Calculated results with some random noise added

[approximate r2SCAN] indium phosphide, migration of the Ti_In–V_In pair, charge state -2: migration energy (Em) for three-dimensional transport = 1.07 eV